Al31MnO48 (P1, #1) | ML-r2SCAN | hydrostatic pressure coefficient of the energy gap: -2 meV/GPa
Rb3GdSc2O6 (P63/mcm) | ML-r2SCAN | ferromagnetic stabilization energy relative to the lowest competing magnetic order: 0 meV per magnetic atom
Li2YInBr6 (R3) | ML-r²SCAN+rVV10 shifted to the HSE06 gap | refractive index n_c at 589 nm: 2.00
RuSc3Si3 (Pnma, #62) | ML-r2SCAN | Im(ε) at 633 nm: 16.8
Sc6V (R-3m, #166) | ML-r2SCAN | reflectance at a wavelength of 450 nm: 49.3 %
Ni3SiS (R-3) | ML-r2SCAN | ε′(633 nm): -1.2
LiC7Bi3 (P-6) | ML-r²SCAN+rVV10 | cohesive energy (E_coh): 5.82 eV/atom
Al6Ca15CrFe6Ga12 (Cmmm, #65) | ML-r2SCAN | imaginary part of the interband dielectric function at 5 eV: 5.27
CrPd2Pt9 (P4/mmm, #123) | ML-r2SCAN | root-mean-square Fermi velocity: 3.01 ×10⁵ m/s
HfNi9Si2 (P4/mmm) | ML-r2SCAN | Debye-averaged speed of sound: 3.67 km/s
BGe3Pt9ScY (I-42m, #121) | ML-r2SCAN | maximum plasma frequency: 3.40 eV
ClCsO6Ru (P-1, #2) | ML-r2SCAN | vibrational free energy F_vib at T = 100 K: 69.9 meV per atom